Properties predicted by machine learning for materials that may not exist:

With ML-r²SCAN, we obtain for non-crystalline Ba-doped ZrO2 (16 cation % Ba) (remark: a learned potential made the glass) a DC dielectric constant of 21.3.
With ML-r²SCAN, we obtain for non-crystalline Ta/B-doped HfO2 (9 cation % Ta and 9 cation % B) (remark: a learned potential made the glass) a DC dielectric constant of 18.0.
With ML-r²SCAN, we obtain for amorphous Ga60Fe35Al5 oxide (remark: a learned potential made the glass) a DC dielectric constant of 12.2.
Calculations on amorphous Ta57As43 oxynitride with 34% N with ML-r²SCAN (remark: a learned potential made the glass) yield a DC dielectric constant of 18.6.
With ML-r²SCAN, we obtain for non-crystalline titanium-germanium-hydrogen (3 at.% Ti, 87 at.% Ge and 10 at.% H, mass density 2.344 g cm⁻³) (remark: a learned potential made the glass) a DC dielectric constant of 21.7.
With ML-r²SCAN, we obtain for amorphous Ta76Pb24 oxide (remark: a learned potential made the glass) a DC dielectric constant of 20.4.
With ML-r²SCAN, we obtain for non-crystalline B0.329C0.368N0.303:H (24 at.% H, mass density 2.721 g cm⁻³) (remark: a learned potential made the glass) a DC dielectric constant of 8.2.
With ML-r²SCAN, we obtain for amorphous Zr76Hf20Si4 oxide (remark: a learned potential made the glass) a DC dielectric constant of 22.3.
Calculations on amorphous Zn82In18 oxide with ML-r²SCAN (remark: a learned potential made the glass) yield a DC dielectric constant of 13.0.
Calculations on non-crystalline Zr20.1Ge9.1B5.5Sr4.7O38.7N21.8 with ML-r²SCAN (remark: a learned potential made the glass) yield a DC dielectric constant of 17.9.
Calculations on amorphous B38Si36Sn26 oxynitride with 20% N with ML-r²SCAN (remark: a learned potential made the glass) yield a DC dielectric constant of 7.6.
With ML-r²SCAN, we obtain for amorphous Cu68Zr11Zn11Nb10 oxide (remark: a learned potential made the glass) a DC dielectric constant of 17.0.
Calculations on non-crystalline Te-Sn-Mg-Nb-O (cation ratio Te:Sn:Mg:Nb = 39:25:21:15) with ML-r²SCAN (remark: a learned potential made the glass) yield a DC dielectric constant of 16.7.
Calculations on non-crystalline zirconium-sulfur (4 at.% Zr and 96 at.% S) with ML-r²SCAN (remark: a learned potential made the glass) yield a DC dielectric constant of 5.16.
With ML-r²SCAN, we obtain for non-crystalline Ta-Al-Ti-Zr-O (cation ratio Ta:Al:Ti:Zr = 47:24:23:6) (remark: a learned potential made the glass) a DC dielectric constant of 17.4.
Calculations on non-crystalline Al-Ti-La-O (cation ratio Al:Ti:La = 69:20:11) with ML-r²SCAN (remark: a learned potential made the glass) yield a DC dielectric constant of 13.6.
With ML-r²SCAN, we obtain for non-crystalline Sn-Zn-Ga-O (cation ratio Sn:Zn:Ga = 38:37:25) (remark: a learned potential made the glass) a DC dielectric constant of 13.8.
Calculations on amorphous In66Mo34 at 2.821 g/cm³ with ML-r²SCAN (remark: a learned potential made the glass) yield a DC dielectric constant of 20.5.
Calculations on glassy Si/Zr-doped TiO2 (11 cation % Si and 6 cation % Zr) with ML-r²SCAN (remark: a learned potential made the glass) yield a DC dielectric constant of 25.2.
Calculations on non-crystalline Y37.7Lu7.7O27.3N27.3 with ML-r²SCAN (remark: a learned potential made the glass) yield a DC dielectric constant of 20.6.
With ML-r²SCAN, we obtain for non-crystalline indium-arsenic-sulfur (18 at.% In, 49 at.% As and 33 at.% S) (remark: a learned potential made the glass) a DC dielectric constant of 16.8.
With ML-r²SCAN, we obtain for amorphous Zn37Si29Sc20Sn14 oxide (remark: a learned potential made the glass) a DC dielectric constant of 11.3.
Calculations on amorphous N33Si38H22O7 at 2.627 g/cm³ with ML-r²SCAN (remark: a learned potential made the glass) yield a DC dielectric constant of 7.6.
With ML-r²SCAN, we obtain for non-crystalline Mg-doped La2O3 (9 cation % Mg) (remark: a learned potential made the glass) a DC dielectric constant of 26.2.